Estimated by a model fitted to DFT

C on the O sublattice paired with Be at an interstitial site at nearest-neighbour distance in α-quartz SiO2 was studied in surrogate HSE06, where its binding energy (positive if they attract) (Fermi level at mid-gap) equals 3.48 eV. Substitutional Ge on the W site with Be on the W sublattice as its nearest neighbour in 2H-WSe2 was studied in ML-estimated HSE06 (remark: shallow levels aren't counted), where its location of ε(0/-1) above the valence band edge equals 0.35 eV. A nearest-neighbor pair of P at an O site and N in place of one O atom in rhombohedral LaAlO3 [R-3c] was studied in surrogate HSE06, where its stabilization energy of the pair in N_O(+1) + P_O(+5) → N_O–P_O(+6) equals 1.85 eV. Within surrogate HSE06, the interstitial Mn atom [+3] in GeO2 [P3121] (α-quartz) is found to have an energy barrier for diffusion (excluding formation) of 0.39 eV.